Estimated by a model fitted to DFT

monoclinic Ga2O3, Ta_Ga substitutional defect and the Y-on-Ga substitution side by side | ML-HSE06 (remark: shallow levels aren't counted) | +2/+1 level relative to the VBM: 3.34 eV
tetragonal rutile SnO2, V_Sn defect paired with Re substituting for Sn at nearest-neighbour distance | ML-estimated HSE06 (remark: shallow levels aren't counted) | ε(+1/0) − E_V: 1.4 eV
3C-SiC, nearest-neighbour pair of the Al-on-Si substitution and the O_i defect | estimated HSE06 (remark: shallow levels aren't counted) | transition level for +1/0 relative to the VBM: 0.27 eV
diamond, nearest-neighbor pair of a Cu_i interstitial and a Ge_C substitution | ML-HSE06 (remark: shallow levels aren't counted) | (+1/0) level measured from the valence band maximum: 3.33 eV